ML estimates for materials that may not exist (not simulated directly):

Calculations on In3SnBiTe4 (space group I-4) (at 300 K) with ML-r2SCAN+rVV10 yield a κL (isotopically pure) of 1.6 W/mK.